ThSiC₂(100) slab [Aea2], from the bulk band edges by ML-HSE → IP 4.09 eV
amorphous As₆Sb₈Se₃₇Te₄₉ by ML-r2SCAN with HSE06's shift (remark: a learned potential made the glass; this method failed a lab check) → predicted Tauc gap 0.70 eV
cubic HfO₂(110) deposited on K₂Se(111) by ML-r2SCAN+rVV10 (remark: this method failed a lab check) → interface separation energy 0.68 J m⁻²
LiEu₂Mg intermetallic [P4/mmm] by ML-r²SCAN → plasma energy ħω_p 2.53 eV